Machine-learning estimates, not calculations

Barium hopping via vacancies in HfO2 in Pca21 (polar orthorhombic, on Hf's site, paired with a vacancy of Hf, charge -6) was studied in ML-estimated HSE06, where its energy barrier for diffusion (excluding formation) equals 2.96 eV.